Neural-network predictions for materials that may not exist (not calculations).

We ran ML-r2SCAN+rVV10 on Rb$_2$AgNbTe$_4$ (Fddd) and found that its estimated band gap is 1.3 eV.